NaSbO3/LaGa0.5In0.5O3 on SrTiO3(001) / an ML model of a dielectric-dependent hybrid + SOC (remark: this method failed a lab check) / VBO (NaSbO3 − LaGa0.5In0.5O3) -0.85 eV
Gd3Si5/c-BN(110) metal-semiconductor junction / ML-r2SCAN / interface energy 2.78 J/m²